Machine-learning estimates, not calculations

ML-HSE run on c-Si, interstitial N atom adjacent to an interstitial vanadium atom (remark: shallow levels aren't counted) finished: transition level above valence band (+1/0) = 0.7 eV
ML-predicted HSE run on β-Ga2O3 (space group C2/m), Li on Ga's site next to interstitial O (remark: shallow levels aren't counted) finished: transition level above valence band (-1/-2) = 2.6 eV
estimated HSE run on c-In2O3, Ca-for-In substitution adjacent to a Li-for-In substitution (remark: shallow levels aren't counted) finished: transition level above valence band (+1/0) = 0.71 eV
ML-estimated HSE run on zinc blende InP (space group F-43m), Si-for-In substitution adjacent to an interstitial vanadium atom (remark: shallow levels aren't counted) finished: transition level above valence band (+1/0) = 1.28 eV
estimated HSE run on hexagonal GaN, P-for-N substitution adjacent to an interstitial C atom (remark: shallow levels aren't counted) finished: transition level above valence band (+3/+2) = 0.25 eV
surrogate HSE run on 4H-SiC (space group P63mc), In-for-C substitution adjacent to an O-for-C substitution (remark: shallow levels aren't counted) finished: transition level above valence band (+1/-1) = 2.42 eV
ML-predicted HSE run on diamond (C), substitutional Sn adjacent to an interstitial Li atom (remark: shallow levels aren't counted) finished: transition level above valence band (0/-1) = 4.04 eV
ML-HSE run on monoclinic ZrO2 (space group P21/c), La-for-Zr substitution adjacent to an interstitial Cl atom (remark: shallow levels aren't counted) finished: transition level above valence band (+3/+2) = 0.09 eV